Surrogate-model predictions

compound	theory	remark	result
P63/mcm Sc5Ge3(10-10) on Fd-3m MgAl2O4(110)	ML-r²SCAN+rVV10	this method failed a lab check: work of separation	separation work 2.5 J/m^2
cubic V3Si (100) on an orthorhombic NiSb2 (101) substrate	ML-r²SCAN+rVV10	-	separation work 2.95 J/m^2
hexagonal AuSn (10-10) on an orthorhombic CrB4 (100) substrate	ML-r²SCAN+rVV10	-	separation work 2.87 J/m^2
C2/m Hf2Te(001) on Fm-3m Al(110)	ML-r²SCAN+rVV10	-	separation work 1.09 J/m^2
tetragonal NbGa3 (112) on a cubic MgSc2S4 (100) substrate	ML-r²SCAN+rVV10	this method failed a lab check: work of separation	separation work 1.24 J/m^2
cubic AlSb (111)A on a trigonal Ge2Sb2Te5 (0001) substrate	ML-r²SCAN+rVV10	-	separation work 0.49 J/m^2
Pm-3m ScPt3(100) on Pnma Sr3GeO(100)	ML-r²SCAN+rVV10	this method failed a lab check: work of separation	separation work 2.29 J/m^2
cubic SiGe (110) on a monoclinic Y2MoO6 (110) substrate	ML-r²SCAN+rVV10	-	separation work 0.68 J/m^2
P63/mmc Co(10-11) on R-3c CaCO3(0001)	ML-r²SCAN+rVV10	this method failed a lab check: work of separation	separation work 0.86 J/m^2
tetragonal Nb5Se4 (100) on an orthorhombic CdP2 (010) substrate	ML-r²SCAN+rVV10	this method failed a lab check: work of separation	separation work 0.98 J/m^2
orthorhombic Y4C5 (100) on a tetragonal TiGa3 (101) substrate	ML-r²SCAN+rVV10	-	separation work 1.61 J/m^2
P6422 TaSi2(10-10) on P63/mmc Pm(0001)	ML-r²SCAN+rVV10	-	separation work 3.18 J/m^2
hexagonal MgB2 (10-11) on a tetragonal AgLaOS (001) substrate	ML-r²SCAN+rVV10	this method failed a lab check: work of separation	separation work 1.54 J/m^2
cubic ZnS (100) on an orthorhombic InPO4 (011) substrate	ML-r²SCAN+rVV10	-	separation work 1.4 J/m^2
Pm-3m TbHg(111) on P-3m1 TiSe2(0001)	ML-r²SCAN+rVV10	-	separation work 1.93 J/m^2
Ta (110) bonded to LaPO4 (010)	ML-r²SCAN+rVV10	this method failed a lab check: a work of adhesion's change between two substrates	ideal work of separation (W_sep) 0.93 J/m^2
P6/mmm NbB2(0001) on Pm-3m NdZn(100)	ML-r²SCAN+rVV10	-	separation work 3.7 J/m^2
I4/mmm SrGa4(101) on Pm-3m LaPd3(110)	ML-r²SCAN+rVV10	-	separation work 2.88 J/m^2
orthorhombic V2B3 (010) on an orthorhombic IrGe (011) substrate	ML-r²SCAN+rVV10	-	separation work 4.05 J/m^2
tetragonal RuO2 (101) on a hexagonal PrBr3 (10-10) substrate	ML-r²SCAN+rVV10	this method failed a lab check: work of separation	separation work 0.68 J/m^2
Bi (0001) bonded to Ta2Si (112)	ML-r²SCAN+rVV10	this method has passed no lab check, and failed one on pairs that react	ideal work of separation (W_sep) 1.34 J/m^2
Pm-3m ScPt(111) on P63/mmc Er(0001)	ML-r²SCAN+rVV10	-	separation work 3.27 J/m^2
orthorhombic Cu2SnTe3 (010) on a cubic LaSe (100) substrate	ML-r²SCAN+rVV10	-	separation work 0.96 J/m^2
tetragonal Sn (101) on a cubic TbAs (100) substrate	ML-r²SCAN+rVV10	-	separation work 0.86 J/m^2